Machine-learning estimates, not calculations

formula & functional & remark & work of separation [J m⁻²] \\
\hline
Ce(111)/VB(111) (CrB structure) interface & ML-r²SCAN+rVV10 & this method has passed no lab check, and failed one on pairs that react & 3.33 \\
Ni(111) on ZnF2(110) (rutile structure) & ML-r²SCAN+rVV10 & this method failed a lab check: a work of adhesion's change between two substrates & 0.83 \\
I4/mmm VNi3(101) on Fm-3m NiSi2(110) & ML-r²SCAN+rVV10 & - & 4.16 \\
Cr3C2(001) on an AgAlSe2(101) substrate & ML-r²SCAN+rVV10 & this method failed a lab check: work of separation & 2.14 \\
Ba2TiSi2O8(100) on a Na3P(10-10) substrate & ML-r²SCAN+rVV10 & - & 0.96 \\
Cd(0001) on a Ta2B(001) substrate & ML-r²SCAN+rVV10 & - & 2.49 \\
In(110) on a LaPt2(111) substrate & ML-r²SCAN+rVV10 & - & 2.28 \\
RuO2(101) on a RbTbS2(10-14) substrate & ML-r²SCAN+rVV10 & this method failed a lab check: work of separation & 0.95 \\
MnPt(101) on a V3B2(100) substrate & ML-r²SCAN+rVV10 & - & 4.28 \\
Li(111) on a Sr(10-10) substrate & ML-r²SCAN+rVV10 & - & 0.88 \\
Fm-3m Li3Sb(100) on Fm-3m Mg2Sn(110) & ML-r²SCAN+rVV10 & - & 1.09 \\
TaIr3(110) on a Na3OCl(110) substrate & ML-r²SCAN+rVV10 & this method failed a lab check: work of separation & 1.46 \\
Fd-3m Bi2Ir2O7(100) on Fm-3m KF(100) & ML-r²SCAN+rVV10 & this method failed a lab check: work of separation & 0.3 \\
CuPd(110) on GaPO4(01−12) (berlinite structure) & ML-r²SCAN+rVV10 & this method failed a lab check: a work of adhesion's change between two substrates & 0.83 \\
FeNi3(111) on a Pd3Sn(111) substrate & ML-r²SCAN+rVV10 & - & 3.38 \\
Al(001) on LiF(110) (rock salt structure) & ML-r²SCAN+rVV10 & this method failed a lab check: a work of adhesion's change between two substrates & 0.43 \\
CaMg2N2(0001) on a Hf2N2S(0001) substrate & ML-r²SCAN+rVV10 & - & 2.02 \\
PdHg(111) on a Mg2SiO4(100) substrate & ML-r²SCAN+rVV10 & this method failed a lab check: work of separation & 0.92 \\
P63/mmc Co(0001) on R-3m RbLuS2(10-11) & ML-r²SCAN+rVV10 & this method failed a lab check: work of separation & 0.95 \\
Fe(111) on a PbS(111) substrate & ML-r²SCAN+rVV10 & this method failed a lab check: work of separation & 1.79 \\
NbRh3(100) on a TiIr3(111) substrate & ML-r²SCAN+rVV10 & - & 5.48 \\
HfSe2(0001) on a Bi2O2Se(101) substrate & ML-r²SCAN+rVV10 & - & 0.33 \\
Th(111) on a Mg2Ge(110) substrate & ML-r²SCAN+rVV10 & this method failed a lab check: work of separation & 1.74 \\
TiTc(110) on a Zn2SnO4(010) [spinel (110)] substrate & ML-r²SCAN+rVV10 & this method failed a lab check: work of separation & 3.97 \\